Calculated results with some random noise added

| compound | space group | system | functional | remark | result |
|---|---|---|---|---|---|
| hexagonal gallium mononitride | - | Be interstitial complexed with Fe on the Ga site | approximate DFT-HSE06 | - | (+/0) defect level above the top of the valence band 2.93 eV |
| monoclinic gallium sesquioxide | - | Si on the Ga site complexed with Li on the Ga site | approximate DFT-HSE06 | - | binding energy E_b (> 0 is attractive) for Fermi energy at mid-gap 1.18 eV |
| rutile germanium(IV) oxide | P4_2/mnm | Al on the Ge site complexed with Al on the Ge site | approximate DFT-HSE06 | - | (0/-) defect level above the top of the valence band 0.2 eV |
| wurtzite AlN | P63mc | Si on Al's site next to Ti on Al's site | approximate DFT-HSE06 | - | (0/-) defect level above the top of the valence band 5.87 eV |
| diamond cubic Si | Fd-3m | Al on Si's site next to Ga on Si's site | approximate DFT-HSE06 | - | binding energy E_b (> 0 is attractive) for (Al_Si-Ga_Si)′′ from Al_Si′ + Ga_Si′ -0.67 eV |
| baddeleyite-type hafnium(IV) oxide | - | W on the Hf site complexed with Si on the Hf site | approximate DFT-HSE06 | - | binding energy E_b (> 0 is attractive) for (Si_Hf-W_Hf)^{×} from Si_Hf^{×} + W_Hf^{×} -0.11 eV |
| SiGe | F-43m | Ga_i diffusion, ordered zinc-blende, charge state +1 | approximate DFT-r2SCAN | - | ΔE_m for 3D migration 1.25 eV |
| indium gallium zinc oxide | P2/m | In monovacancy complexed with a Ga antisite on the Zn site, ordered alloy | approximate DFT-HSE06 | Ga_Zn–v_In(+2) can rearrange into a lower defect; the host may rearrange around Ga_Zn–v_In(+2); a lower state of Ga_Zn–v_In(+2) may be missing; the host may rearrange around Ga_Zn–v_In(+1); Ga_Zn–v_In can rearrange into a lower defect | (2+/+) defect level above the top of the valence band 0.43 eV |
| zincblende gallium monoarsenide | - | As monovacancy complexed with Se on the As site | approximate DFT-HSE06 | the host may rearrange around Se_As–v_As(0); Se_As–v_As can rearrange into a lower defect; v_As can rearrange into a lower defect | binding energy E_b (> 0 is attractive) for Fermi energy at mid-gap 0.25 eV |
| Si2N2O | Cmc21 | H migration by the interstitial mechanism, orthorhombic, charge +1 | approximate DFT-HSE06 | - | [0 0 1] migration barrier 1.73 eV |
| 3C-SiC | F-43m | N on C's site next to O on C's site | approximate DFT-HSE06 | - | binding energy E_b (> 0 is attractive) for (N_C-O_C)^{••} from N_C^{•} + O_C^{•} -0.05 eV |
| tungsten(IV) sulfide | P6_3/mmc | N_i diffusion, bulk 2H, charge state -1 | approximate DFT-r2SCAN | - | 2D migration barrier in the (0 0 1) plane 2.4 eV |
| InGaAs2 | P-4m2 | Ru_i diffusion, ordered zinc-blende, charge state +2 | approximate DFT-r2SCAN | At the highest saddle the closed shell isn't the lowest electronic state; If the spin changes on the way, to 2 unpaired electrons, the barrier in r2SCAN could be as low as 0.74 eV; If the spin changes on the way, to 2 unpaired electrons, the barrier in HSE06 could be as low as 0.81 eV | 2D migration barrier in the (0 0 1) plane 0.9 eV |
| zinc telluride | F-43m | As_i diffusion, zinc-blende, charge state -1 | approximate DFT-r2SCAN | - | ΔE_m for 3D migration 0.68 eV |
| zircon-type hafnium(IV) silicate | - | Y on the Hf site complexed with P on the Si site | approximate DFT-HSE06 | some electrons of P_Si–Y_Hf(-4) may be the host's own; P_Si–Y_Hf(-4) may not be converged; some electrons of P_Si(-3) may be the host's own | binding energy E_b (> 0 is attractive) for (P_Si-Y_Hf)′′′′ from P_Si′′′ + Y_Hf′ -0.74 eV |
| zincblende boron nitride | - | B monovacancy complexed with O on the N site | approximate DFT-HSE06 | - | binding energy E_b (> 0 is attractive) for (O_N-V_B)^{×} from O_N^{•} + V_B′ 3.53 eV |
| zinc-blende InP | F-43m | In vacancy | approximate DFT-HSE06 | v_In can rearrange into a lower defect | (2-/3-) defect level above the top of the valence band 0.9 eV |
| wurtzite zinc monoxide | - | Cl on the O site complexed with Al on the Zn site | approximate DFT-HSE06 | - | binding energy E_b (> 0 is attractive) for Fermi energy at mid-gap -0.95 eV |
| zircon (ZrSiO4) | - | Y on the Zr site complexed with N on the O site | approximate DFT-HSE06 | - | (-/2-) defect level above the top of the valence band 2.81 eV |
| alpha-aluminum(III) oxide | - | Y on the Al site complexed with C on the O site | approximate DFT-HSE06 | - | (+/0) defect level below the bottom of the conduction band 4.94 eV |
| rutile SnO2 | P42/mnm | Ga on Sn's site next to In on Sn's site | approximate DFT-HSE06 | - | binding energy E_b (> 0 is attractive) for (Ga_Sn-In_Sn)′ from Ga_Sn^{×} + In_Sn′ -0.18 eV |
| alpha-tin(II) oxide | - | oxygen divacancy | approximate DFT-HSE06 | - | binding energy E_b (> 0 is attractive) for (V_O-V_O)^{×} from V_O^{×} + V_O^{×} 0.74 eV |
| titanium disilicide | Fddd | Ti-vacancy-assisted migration of Ti-site Zr, C54 | approximate DFT-r2SCAN | - | ΔE_m for 3D migration 4.15 eV |
| rhombohedral lanthanum aluminium oxide | - | Al monovacancy complexed with Si on the Al site | approximate DFT-HSE06 | the host may rearrange around Si_Al–v_Al(+1) | binding energy E_b (> 0 is attractive) for (Si_Al-V_Al)^{•} from Si_Al^{•} + V_Al^{×} 0.61 eV |